According to ML-DFT (r2SCAN), Pd$_{8}$Y$_{2}$As (space group Amm2) has a localized surface plasmon resonance quality factor −ε$_{1}$/ε$_{2}$ at 633 nm of 0.22.
According to ML-DFT (r2SCAN), AuIn$_{3}$Mg$_{2}$Hf$_{2}$ (space group P6/mmm) has a localized surface plasmon resonance quality factor −ε$_{1}$/ε$_{2}$ at 633 nm of 0.06.
At the ML-DFT (r2SCAN) level, W$_{6}$Nb$_{5}$Cr (space group P6/mmm) shows a localized surface plasmon resonance quality factor −ε$_{1}$/ε$_{2}$ at 633 nm of 0.16.
At the ML-DFT (r2SCAN) level, RhPt$_{12}$Cu$_{3}$Ti$_{3}$Sc$_{3}$ (space group R3m) shows a localized surface plasmon resonance quality factor −ε$_{1}$/ε$_{2}$ at 633 nm of 0.02.
According to ML-DFT (r2SCAN), Sc4TeS2 (space group Cmcm) has a localized surface plasmon resonance quality factor −ε$_{1}$/ε$_{2}$ at 633 nm of 0.29.
According to ML-DFT (r2SCAN), Ag$_{8}$Cu (space group Immm) has a localized surface plasmon resonance quality factor −ε$_{1}$/ε$_{2}$ at 633 nm of 6.32.
At the ML-DFT (r2SCAN) level, PtNi$_{2}$V (space group I$\bar{4}$m2) shows a localized surface plasmon resonance quality factor −ε$_{1}$/ε$_{2}$ at 633 nm of 0.03.
At the ML-DFT (r2SCAN) level, AlAu4Zn4 (space group P63/mmc) shows a localized surface plasmon resonance quality factor −ε$_{1}$/ε$_{2}$ at 633 nm of 0.74.
According to ML-DFT (r2SCAN), Al$_{3}$Ga$_{2}$Zr (space group C2/c) has a localized surface plasmon resonance quality factor −ε$_{1}$/ε$_{2}$ at 633 nm of 0.06.
According to ML-DFT (r2SCAN), SnAl$_{2}$Zn$_{8}$ (space group C2/m) has a localized surface plasmon resonance quality factor −ε$_{1}$/ε$_{2}$ at 633 nm of 1.53.
According to ML-DFT (r2SCAN), Mo$_{6}$Sc (space group R$\bar{3}$m) has a localized surface plasmon resonance quality factor −ε$_{1}$/ε$_{2}$ at 633 nm of 0.12.
According to ML-DFT (r2SCAN), Zn$_{2}$CuNi$_{2}$Lu (space group Cmmm) has a localized surface plasmon resonance quality factor −ε$_{1}$/ε$_{2}$ at 633 nm of 0.49.